1. junction between PbTiO₃ and LaAlO₃ on NdGaO₃(001): an ML model of a dielectric-dependent hybrid with spin–orbit coupling (remark: this method failed a lab check) electron barrier from the first layer into the second 2.0 eV
2. junction between LaScO₃ and Ba₀.₅Pb₀.₅Hf₀.₇₅Ti₀.₂₅O₃ on SrSnO₃(001): an ML model of a dielectric-dependent hybrid with spin–orbit coupling (remark: this method failed a lab check) electron barrier from the first layer into the second -1.9 eV